These calculated values have been blurred a little, so none is exact.

As for Bi2Te2Se on PtO2 (remark: this method failed a lab check: barrier for holes), the valence band offset ΔE_v (positive if lower in the top layer) with approximate r2SCAN+rVV10 with HSE06 band edges comes out at about -2.25 eV.
The approximate r2SCAN+rVV10 with HSE06 band edges result for the valence band offset ΔE_v (positive if lower in the top layer) of WTe2 on Mo0.25W0.75Te2 (remark: this method failed a lab check: barrier for holes) is 0.1 eV.
The approximate r2SCAN+rVV10 with HSE06 band edges result for the valence band offset ΔE_v (positive if lower in the top layer) of ZrS3/Sb2Te2Se bilayer (remark: this method failed a lab check: barrier for holes) is 1.5 eV.
For SnSe2 on Bi2Te3 (remark: this method failed a lab check: barrier for holes), the approximate r2SCAN+rVV10 with HSE06 band edges valence band offset ΔE_v (positive if lower in the top layer) is 1.2 eV.
Within approximate r2SCAN+rVV10 with HSE06 band edges, the valence band offset ΔE_v (positive if lower in the top layer) for CaI2 on SnSe2 (remark: this method failed a lab check: barrier for holes) comes to 0.76 eV.
The short answer is that the approximate r2SCAN+rVV10 with HSE06 band edges valence band offset ΔE_v (positive if lower in the top layer) for Mo0.25W0.75Te2 on PtSTe (remark: this method failed a lab check: barrier for holes) is -0.11 eV.
The approximate r2SCAN+rVV10 with HSE06 band edges data give the valence band offset ΔE_v (positive if lower in the top layer) for Mo0.5W0.5Se2 on PtS2 (remark: this method failed a lab check: barrier for holes) as about -1.39 eV.
